1. Pt5Cu2Ga (Pbam): ML-r2SCAN meta-GGA ħω_p 3.93 eV
2. tetragonal LaZr4Sb5 (I4/m): ML-r2SCAN meta-GGA intraband plasma energy at the r2SCAN level 4.01 eV
3. monoclinic ScHfPdSi2 (C2/m): ML-r2SCAN meta-GGA ħω_p 2.85 eV
4. tetragonal Sc2S (P4/nmm): ML-r2SCAN meta-GGA ħω_p 2.78 eV
5. tetragonal Y4Mg8Co5Pd10W3 (P4/mmm): ML-r2SCAN meta-GGA ħω_p 2.68 eV
6. La6Au5Zn (Cmmm): ML-r2SCAN meta-GGA ħω_p 3.99 eV
7. rhombohedral Ir3Ga4 (R-3m): ML-r2SCAN meta-GGA ħω_p 5.55 eV
8. tetragonal RbIn2Ni4Mo2Pd12 (I4/mmm): ML-r2SCAN meta-GGA ħω_p 3.06 eV